Estimated by a model fitted to DFT

Formula & Method & Interfacial work of separation [J/m2] \\
\hline
Fm-3m Au(100) on a Pm-3m PrB$_{6}$(111) substrate & ML-estimated r2SCAN+rVV10 & 1.8 \\